Surrogate-model predictions for known or invented materials.

With ML-HSE06, we obtain for the (110) surface plane of BaO5S2 (C2/c, #15) (from the bulk band edges) an ionisation energy of 6.9 eV.

Calculations on the (210) surface plane of FPZn2 (Fd-3m, #227) (from the bulk band edges) with ML-r²SCAN yield an ionisation energy of 5.3 eV.